Estimates for ideal, clean interfaces

[surrogate r2SCAN+rVV10] Zr (10-11) covered by TaP (001): work of separation = 4.81 J/m²
[surrogate r2SCAN+rVV10] CuInSe2 (110) covered by TlI (111): work of separation = 0.34 J/m²
[surrogate r2SCAN+rVV10] Pmmn TaNi3(100) on Cmcm YGe(010): work of separation = 3.3 J/m²
[surrogate r2SCAN+rVV10] K3Bi (0001) covered by Tl (0001) (remark: this method failed a lab check: work of separation): work of separation = 0.5 J/m²
[surrogate r2SCAN+rVV10] ScPt3 (110) covered by bcc W (110): work of separation = 5.23 J/m²
[surrogate r2SCAN+rVV10] P42/mnm TaO2(101) on Pm-3m HfRu(110): work of separation = 2.56 J/m²
[surrogate r2SCAN+rVV10] TaN-terminated ε-Fe2N-structured Ta2N (11−21) covered by Co (0001) (remark: this method has passed no lab check, and failed one on pairs that react): work of separation = 4.34 J/m²
[surrogate r2SCAN+rVV10] Ac (111) covered by CoSn (0001): work of separation = 3.01 J/m²